Properties predicted by machine learning.

We ran ML-r²SCAN+rVV10 on a-Sn29Si2.4In2.4O66.3 (remark: a learned potential made the glass) and found that its density is 6.3 g/cm³. When trigonal RbSnAsF6 (space group No. 143) is calculated with ML-r²SCAN+rVV10, the mean electron effective mass is 1.5 m_e. We ran ML-r²SCAN+rVV10 on a-Si19.1Al5.6P4.9Ta3.3O67.1 (remark: a learned potential made the glass) and found that its formation energy is -2.9 eV/atom. When interstitial Cl (Cl_i) in triclinic SrLiScTeS2 (space group No. 1) is calculated with an ML model of the study of a defect (r²SCAN, against HSE06's band edges) (remark: further charges may be stable), the defect's formation energy in mid-gap, under the growth that favours it is 2.4 eV. When monoclinic K3Bi2InS6 (space group No. 12) is calculated with ML-r²SCAN+rVV10, the hole mass is 1.3 m_e. We ran ML-RPBE on the (20-1) surface of Y12Co3RhAu4 (space group C2/m) and found that its adsorption energy of S by RPBE is -3.2 eV. We ran ML-r2SCAN on a-Pb32.2Zr11.9O55.9 (remark: a learned potential made the glass) and found that its static dielectric constant is 21. When ZrTi2Au6 (space group C2/m) is calculated with ML-r2SCAN, the bulk modulus is 154 GPa. We ran ML-r²SCAN and r²SCAN+rVV10 on monoclinic MgAs2S4 (space group No. 12) and found that its static dielectric constant is 20. We ran ML-r2SCAN on SrPd7 (space group P-3m1) and found that its shear modulus is 41 GPa. We ran ML-HSE06 on a (01-12) slab of rhombohedral BaPdO3 (space group No. 166) (from the bulk band edges) and found that its ionization energy is 5.2 eV. We ran ML-r²SCAN+rVV10 on a (110) slab of monoclinic Cs3Y2ScSe6 (space group No. 12) and found that its surface energy is 0.5 J/m2.